Machine-learning estimates, not calculations

| Crystal | Space group | System | Functional | Remark | Result |
|---|---|---|---|---|---|
| cuprite Cu2O | - | Mo in interstitial configuration, q = +4 | ML-estimated r2SCAN | - | migration barrier 1.08 eV |
| zinc-blende GaAs | - | W atom at an interstitial site with charge 0 | surrogate HSE06 | - | long-range migration barrier 1.48 eV |
| beta-Si3N4 | P63/m | nitrogen atom occupying a silicon site paired with an extra, interstitial oxygen atom | ML-HSE06 | - | complex binding energy with E_F at the valence band's top 1.45 eV |
| 4H-SiC | - | Li at an interstitial site immediately neighbouring an interstitial F atom | surrogate HSE06 | - | binding energy (Fermi level at mid-gap) 1.09 eV |
| SnO | P4/nmm | Co migration by the interstitial mechanism, tetragonal, charge +3 | estimated HSE06 | - | migration energy 0.94 eV |
| Ti | - | vacancy-mediated C_Ti (V_Ti partner), hcp | ML-r2SCAN | - | activation energy for migration 1.64 eV |
| ZnTe | F-43m | aluminum migration by the interstitial mechanism, zinc-blende, charge +1 | surrogate r2SCAN | - | kinetic barrier to long-range diffusion 0.86 eV |
| wurtzite ZnO | P63mc | Be on Zn's site next to Br on O's site | surrogate HSE06 | - | energy gain upon Be_Zn(0) + Br_O(+1) → Be_Zn–Br_O(+1) 0.5 eV |
| InGaZnO4 | P2/m | Ag on the Ga sublattice and Mg substituting for Zn on neighbouring sites, an ordered alloy | surrogate HSE06 | - | energy lowering upon pairing, Ag_Ga(+1) + Mg_Zn(0) → Ag_Ga–Mg_Zn(+1) 0.03 eV |
| monoclinic HfO2 | - | B substituting for Hf as a nearest neighbour of Sn substituting for Hf | estimated HSE06 | - | complex binding energy, B_Hf(+2) + Sn_Hf(0) → B_Hf–Sn_Hf(+2) 0.4 eV |
| rock-salt MgO | - | Cu interstitial next to a Mg_i interstitial | estimated HSE06 | - | neutral-state association energy 1.69 eV |
| diamond | - | B on the C sublattice and K at a site normally held by C on neighbouring sites | ML-predicted HSE06 | shallow levels aren't counted | transition level for -1/-2 relative to the VBM 3.16 eV |
| germanium | - | Cl on the Ge sublattice adjacent to a single In atom replacing Ge | ML-predicted HSE06 | shallow levels aren't counted | thermodynamic +1/0 level above the valence band 0.49 eV |
| baddeleyite (ZrO2) | - | Ba replacing a Zr atom next to Sr in place of one Zr atom | surrogate HSE06 | - | binding energy (positive if they attract) (Ba_Zr(0) + Sr_Zr(-2) → Ba_Zr–Sr_Zr(-2)) 0.93 eV |
| wurtzite GaN | P63mc | Hf replacing a Ga atom paired with Na on the Ga site | ML-predicted HSE06 | shallow levels aren't counted | transition level above valence band (+1/0) 0.21 eV |
| rutile GeO2 | P42/mnm | Cl_i interstitial beside substitutional Si on the O sublattice | estimated HSE06 | - | binding energy for Si_O(+6) + Cl_i(+1) → Si_O–Cl_i(+7) -0.84 eV |
| cubic BN | - | empty B lattice site immediately neighbouring Cl occupying one N site | estimated HSE06 | - | charge-neutral pair binding energy 10.5 eV |
| α-Al2O3 | - | nearest-neighbor pair of a N interstitial and Ca replacing an Al atom | ML-predicted HSE06 | shallow levels aren't counted | +3/+2 charge-state transition energy above the VBM 0.03 eV |
| c-In2O3 | - | Cu_i-Li_i complex | ML-estimated HSE06 | - | pair binding energy for a Fermi level at mid-gap -0.28 eV |
| wurtzite AlN | P63mc | Ni at an interstitial site paired with Mn occupying one Al site at nearest-neighbour distance | ML-estimated HSE06 | shallow levels aren't counted | thermodynamic charge transition level (+2/+1) from the valence band 0.87 eV |
| La2O3 | P-3m1 | Lu on interstitial sites in charge state +1, hexagonal | estimated r2SCAN | - | kinetic barrier to long-range diffusion 1.14 eV |
| cubic CeO2 | - | Se in place of one O atom paired with W at a Ce site | ML-HSE06 | - | fixed-charge binding energy (q = -2) 1.19 eV |
| silicon | - | cobalt atom at an interstitial site beside a chlorine interstitial | estimated HSE06 | - | binding energy (positive if they attract) (Cl_i(+1) + Co_i(+1) → Cl_i–Co_i(+2)) 0.01 eV |
| zinc-blende AlAs | F-43m | C substituting for As and one F atom in place of a host As atom on neighbouring sites | ML-HSE06 | - | binding energy when E_F lies at the valence band's top 0.71 eV |
| rutile SnO2 | P42/mnm | N at an interstitial site in the first coordination shell of interstitial H | surrogate HSE06 | - | binding energy (positive if they attract) (Fermi level at mid-gap) 0.13 eV |
| fcc Ir | - | Cd_Ir with a neighbouring V_Ir | ML-r2SCAN | - | migration enthalpy 2.51 eV |
| 2H-WSe2 | P63/mmc | Ti_W substitutional defect immediately neighbouring a single C atom replacing Se | estimated HSE06 | - | binding energy (positive if they attract) (Fermi level at mid-gap) -0.13 eV |
| Hf0.5Zr0.5O2 in hafnia's polar orthorhombic form, with Hf and Zr in alternate (001) planes | - | mobile interstitial Fe, q = +2 | surrogate r2SCAN | - | rate-limiting migration barrier 2.32 eV |
| orthorhombic Si2N2O | - | nearest-neighbour configuration of one Cr atom in an interstitial position and F at a site normally held by O | ML-predicted HSE06 | - | defect-pair binding energy for F_O(-1) + Cr_i(+1) → F_O–Cr_i(0) 1.92 eV |
| YOF | R-3m | Sn_i in charge state 0, rhombohedral | surrogate r2SCAN | - | diffusion barrier 1.36 eV |
| ZrSiO4 | I41/amd | Al on Si's site next to interstitial Ni | ML-predicted HSE06 | - | energy lowering upon pairing, Al_Si(-1) + Ni_i(+2) → Al_Si–Ni_i(+1) 1.22 eV |
| zinc-blende BAs | - | migration of the vanadium interstitial, q=+1 | ML-r2SCAN | - | migration barrier 2.28 eV |